Estimated by a model fitted to DFT

orthorhombic ZrTe<sub>5</sub>(010)/tetragonal Co<sub>2</sub>B(101) was studied in surrogate r2SCAN+rVV10, where its work of separation equals 1.11 J/m².
Pnma CoB(210) on I4/mmm SnF4(001) was studied in surrogate r2SCAN+rVV10 (remark: this method failed a lab check: work of separation), where its work of separation equals 0.57 J/m².
C15 MgCu<sub>2</sub>(111)/orthorhombic RuGa<sub>2</sub>(010) was studied in surrogate r2SCAN+rVV10 (remark: this method failed a lab check: work of separation), where its work of separation equals 3.48 J/m².
fcc Al(111)/cubic Nb<sub>3</sub>Al<sub>2</sub>C(100) was studied in surrogate r2SCAN+rVV10, where its work of separation equals 3.32 J/m².
tetragonal Co<sub>2</sub>B(101)/trigonal MgCl<sub>2</sub>(0001) was studied in surrogate r2SCAN+rVV10 (remark: this method failed a lab check: work of separation), where its work of separation equals 0.38 J/m².
Within surrogate r2SCAN+rVV10, trirutile Bi<sub>2</sub>MgO<sub>6</sub>(100)/rock-salt KI(100) is found to have a work of separation of 0.47 J/m².
Within surrogate r2SCAN+rVV10, cubic BaTe(100)/cubic ZnSe(100) is found to have a work of separation of 0.57 J/m².
Pbca PdSe2(001) on I4/mcm Ba3TiS5(001) was studied in surrogate r2SCAN+rVV10, where its work of separation equals 0.7 J/m².